{"formula": "HfKS4Y", "sg": "Pmma", "case": "V_{Y}^0 center, at the Y-rich extreme", "xc": "ML-r2SCAN+rVV10", "unrelaxed formation energy [eV]": 10}
{"formula": "Bi3Fe2GaO9", "sg": "Cc", "xc": "ML-r2SCAN+U", "mean sound speed [km/s]": 2.7}
{"formula": "Ag2GaPd5", "sg": "Pbam", "xc": "ML-r2SCAN meta-GGA", "reflectance (633 nm) [%]": 63}
{"formula": "In3TcZr2", "sg": "P6_3/mmc", "xc": "ML-r2SCAN meta-GGA", "Young's modulus [GPa]": 151}
{"formula": "Co7Cu", "sg": "Im-3m", "xc": "ML-r2SCAN meta-GGA", "magnetisation [T]": 1.76}
{"formula": "YZrAu6", "sg": "Pmm2", "xc": "ML-r2SCAN meta-GGA", "transverse sound speed [km/s]": 1.6}
{"formula": "Cr3LaO6", "sg": "R-3", "xc": "ML-r2SCAN meta-GGA", "reflectance below the gap": 0.14}
{"formula": "ScTi2O5F", "sg": "C2221", "xc": "ML-HSE06 hybrid DFT", "predicted least direct gap with spin-orbit coupling [eV]": 4.5}
{"formula": "La3Sc2Au", "sg": "P4/mmm", "xc": "ML-r2SCAN meta-GGA", "Poisson ratio": 0.28}
{"formula": "KHoO2", "sg": "R-3m", "case": "at 300 K", "xc": "ML-r2SCAN meta-GGA", "frequency below which heat is carried (90%) [cm-1]": 170}
{"formula": "As9In10Sb3Se15", "sg": "P2_1", "xc": "ML-r2SCAN+SOC", "conduction spin splitting coefficient α [eV Å]": 0.144}
{"formula": "CuS3(TeS2)(NS2)", "sg": "I4cm", "xc": "ML-r2SCAN+rVV10", "largest atomic moment [μB]": 0.31}